Estimated by a model fitted to DFT

ML-estimated r2SCAN+rVV10 gives Pb-terminated PbTiO3 (100) covered by NiAl (110) (remark: this method failed a lab check: a work of adhesion's change between two substrates) a work of separation (WoS) of 1.1 J/m2.

ML-estimated r2SCAN+rVV10 gives HfSi (110)/HfPdSn (110) (remark: this method failed a lab check: work of separation) a work of interfacial separation of 2.72 J/m2.